Q: What does ML-r2SCAN give for Rh3Y4Si (space group Pmm2, no. 25)?
A: The plasma frequency is 2.9 eV.